At the ML-r2SCAN+rVV10 level, C<sub>22</sub>H<sub>26</sub>Br<sub>2</sub>N<sub>2</sub>O<sub>2</sub> (P-1) shows a predicted bandgap of 2.85 eV. At the ML-DD-r2SCANH with spin-orbit coupling level, LiSi<sub>2</sub>V<sub>3</sub>O<sub>12</sub> (P2<sub>1</sub>/c) shows a predicted bandgap of 5.10 eV. According to ML-r2SCAN+rVV10 with HSE06 band edges, VP (10-10) on a La<sub>2</sub>Si<sub>2</sub>O<sub>7</sub> (011) substrate (remark: this method failed a lab check) has an electron Schottky barrier of 4.88 eV. At the ML-r²SCAN level, Pd and Zn on each other's sites in SrCaPd2Zn (Imm2) (charge: 0) shows a formation energy of a close antisite pair of 0.63 eV.